Machine-learning estimates, not calculations

Formula, Functional, Remark, Work of separation (WoS) [J m⁻²]
CaCu5-type YCo5(11-21)/hexagonal Nb2AlC(0001) interface, ML-estimated r2SCAN+rVV10, -, 4.6
CsCl-type SmRh(111)/hexagonal Ti(0001) interface, ML-estimated r2SCAN+rVV10, -, 4.1
I4/mmm In(101) on P63/mmc Be(10-10), ML-estimated r2SCAN+rVV10, -, 1.6
fcc Co(110)/orthorhombic IrSi(010) interface, ML-estimated r2SCAN+rVV10, -, 3.6
P42/mnm IrO2(100) on P6222 CrSi2(10-10), ML-estimated r2SCAN+rVV10, this method failed a lab check: work of separation, 4.4
tetragonal VNi3(001)/cubic LaNi2(110) interface, ML-estimated r2SCAN+rVV10, -, 3.8
hexagonal CrSb(0001)/monoclinic HfZrO4(001) [ferroelectric hafnia (100)] interface, ML-estimated r2SCAN+rVV10, this method failed a lab check: work of separation, 1.3
α-Al(110)/orthorhombic Cu2GeTe3(010) interface, ML-estimated r2SCAN+rVV10, -, 0.9
cubic RbF(100)/cubic Cu3NbSe4(100) interface, ML-estimated r2SCAN+rVV10, -, 0.6
hexagonal CaP(10-10)/mullite-type Bi2Al4O9(010) interface, ML-estimated r2SCAN+rVV10, -, 1.5
cubic SiC2N4(100)/PbFCl-type BaHBr(001) interface, ML-estimated r2SCAN+rVV10, -, 0.5
tetragonal TaAs(001)/zinc-blende ZnTe(110) interface, ML-estimated r2SCAN+rVV10, this method failed a lab check: work of separation, 2